{"compound": "orthorhombic ordered Al0.25In0.5Ga0.25As", "space_group": "Aem2", "system": "Be_Al", "method": "ML-DFT-HSE06", "remark": "further charges may be stable", "transition level ε(0/-) measured from the VBM [eV]": 0.02}
{"compound": "monoclinic NbFeO4", "space_group": "P2/c", "system": "Nb_i", "method": "ML-DD-RSH-CAM", "remark": "further charges may be stable", "transition level ε(0/-) measured from the VBM [eV]": 4.05}
{"compound": "corundum-type Lu2S3", "system": "S_Lu", "method": "ML-DFT-HSE06", "remark": "further charges may be stable", "transition level ε(0/-) measured from the VBM [eV]": 1.31}
{"compound": "hexagonal SnCuEr3S7", "space_group": "P6_3", "system": "I_S", "method": "ML-DFT-HSE06", "remark": "further charges may be stable; 4f levels left out", "transition level ε(0/-) measured from the VBM [eV]": 1.90}